{"formula": "Nb/CdSe(10-10) stack", "xc": "ML-r2SCAN", "specific interfacial energy [J m⁻²]": 0.10}
{"formula": "monoclinic BaTeO₃ (barium tellurite)", "sg": "P2₁/m", "case": "(010) surface, from the bulk band edges", "xc": "ML-r2SCAN", "VBM depth below vacuum [eV]": 5.92}
{"formula": "tetragonal In₅IrTb", "sg": "P4/mmm", "xc": "ML-r2SCAN, quasi-harmonic to first order", "average linear CTE at 300 K (r2SCAN) [ppm/°C]": 13.5}
{"formula": "hexagonal Os₇U₄Ge₆", "sg": "P-6m2", "case": "(10-11) surface", "xc": "ML-r2SCAN", "surface formation energy [J m⁻²]": 1.84}
{"formula": "HfZrTiN3", "sg": "C2/m", "xc": "ML-r2SCAN", "B0 [GPa]": 264}
{"formula": "monoclinic Rb₁₂ClO₄F₃", "sg": "C2/m", "xc": "ML-r2SCAN and r2SCAN+rVV10", "high-frequency dielectric constant ε∞": 2.73}
{"formula": "cubic Sc₂Lu₂Ge₃", "sg": "I2₁3", "xc": "ML-r2SCAN", "B0 [GPa]": 80}
{"formula": "tetragonal C₉H₈As₂S", "sg": "P4₃", "xc": "ML-r2SCAN+rVV10", "formation energy from the elements [eV atom⁻¹]": 0.05}